Estimates from a network trained on simulations for materials that may not exist

At the ML-DFT (r2SCAN) level, monoclinic CaAgGe [C2/m] shows a predicted band gap of 0.00 eV. According to ML-DFT (r2SCAN), crystalline PdZn on amorphous Al2O3 with 2 O/nm² between them (remark: a learned potential made the glass) has a unrelaxed work of separation of 1.98 J/m². At the ML-r2SCAN+rVV10 with HSE06 band edges level, W(110) in contact with Bi$_{2}$O$_{3}$(010) shows an electron barrier of 1.04 eV. At the ML-DFT (r2SCAN) level, hexagonal Cu$_{2}$NHf [P6$_{3}$/mmc] shows a formation energy of -0.67 eV per atom. According to ML-DFT (r2SCAN), monoclinic IrWO$_{6}$ [P2$_{1}$/c] has a predicted band gap of 0.00 eV. At the ML-DFT (r2SCAN) level, the (120) surface of MgGeN2 [Pna21] shows an ionization potential of 4.85 eV. According to ML-r2SCAN with HSE06 band edges, Li on Ca's site in Ca3BN3 [P4/mmm] (remark: further charges may be stable) has a transition level above valence band (0/-1) of 0.15 eV. At the ML-DFT (LDA) level, tetragonal Ba$_{2}$Y$_{2}$Sc$_{2}$HfRu$_{2}$Sn$_{2}$O$_{8}$ [I4/mmm] shows a formation energy of -2.79 eV per atom. According to ML-r2SCAN+rVV10, a NbGe$_{2}$(10$\bar{1}$1) [P6$_{2}$22]/TaGe$_{2}$(10$\bar{1}$1) [P6$_{2}$22] stack (remark: this method failed a lab check) has a work of separation of 2.95 J/m². At the ML-DFT (r2SCAN) level, orthorhombic ordered K$_{0.5}$Rb$_{0.5}$MnSe$_{2}$S$_{2}$ [Pnma] shows a predicted band gap of 0.62 eV. According to ML-DFT (r2SCAN), rhombohedral Y$_{3}$LuO$_{4}$F$_{4}$ [R3] has an electronic permittivity by r2SCAN of 3.28. According to ML-hybrid DFT (HSE06), a substitutional N impurity at the O site (N$_\text{O}$) in monoclinic ordered Zr$_{0.5}$Ti$_{0.5}$O$_{2}$ [P2/c] (remark: further charges may be stable) has a transition level above valence band (+1/0) of 1.84 eV.